Properties predicted by machine learning for known or invented materials (not first-principles results):

compound	symmetry	case	functional	remark	result
HfSiOxNy glass (Hf:Si = 95:5, O:N = 74:26)	-	-	ML-r2SCAN+rVV10	a learned potential made the glass	density 9.6 g/cm³
YTiOxNy glass (Y:Ti = 89:11, O:N = 38:62)	-	-	ML-r2SCAN+rVV10	a learned potential made the glass	Young's modulus 106 GPa
Al₀.₅₄Ti₀.₄₆O₁.₇₃ glass	-	-	ML-r2SCAN with HSE06's shift	a learned potential made the glass; this method failed a lab check	estimated Tauc gap 4.2 eV
plumbous oxide (PbO)	P6₃mc	-	ML-HSE06	-	electronic permittivity 5.7
Ga₆Sr₆LiAsO₁₈	P2₁2₁2	carriers: electrons	ML-HSE06 with spin-orbit coupling where it matters	-	electron effective mass 0.4 m_e
Nb₇Se₄₄Si₁₄Te₃₅ glass	-	-	ML-r2SCAN+rVV10	a learned potential made the glass	density 4.5 g/cm³
Al₆Ni₅	Immm	(001) surface	ML-RPBE	-	adsorption energy of CO by RPBE -1.0 eV
Ra₅GeBr₅	C2/m	-	ML-r2SCAN+rVV10	-	plasma frequency 1.6 eV